Estimates, from a fitted model

# ML-estimated band gap [eV]; ML-estimated room-temperature thermal conductivity [W/(m K)]
Cs3Sb1.3Bi0.7Cl9 is 2.81, 0.32
EuSrSiSe4 is 2.24, 1.1
Mg0.39Cu0.61O is 1.25, 5.9
Sm0.94Tb0.06P3O9 (C2221) is 7.48, 2.2
Ag1.4K0.6ZrF2S2O6 is 3.84, 0.9
K2Tl0.05Ag2.95Sb3S7 is 2.04, 0.54
ZnGeP0.3As1.7 is 1.31, 4.9
Ti0.99Sr0.01O2 is 3.19, 6.4